Ta2ZnMoS6O3 (Cc) | ML-r2SCAN | predicted logarithmic volume derivative of the minimum direct bandgap 1.07 eV
Bi$_{2}$O$_{10}$Si$_{3}$Sr (P-6m2) | ML-r2SCAN | predicted logarithmic volume derivative of the minimum direct bandgap -1.53 eV
CuO$_{6}$SZn$_{2}$ (P-1) | ML-r2SCAN | predicted logarithmic volume derivative of the minimum direct bandgap 0.18 eV
KO$_{2}$Y (P-62m) | ML-r2SCAN | predicted logarithmic volume derivative of the minimum direct bandgap -1.82 eV
K2Y4Ag4Se9 (C2/m) | ML-r2SCAN | predicted logarithmic volume derivative of the minimum direct bandgap 1.73 eV
AsO$_{4}$SnTl (C2/c) | ML-r2SCAN | predicted logarithmic volume derivative of the minimum direct bandgap 0.53 eV
TlCu3Se2 (C2/m) | ML-r2SCAN | predicted logarithmic volume derivative of the minimum direct bandgap -0.73 eV
B$_{2}$SSe$_{2}$ (R-3m) | ML-r²SCAN+rVV10 | predicted logarithmic volume derivative of the minimum direct bandgap 1.02 eV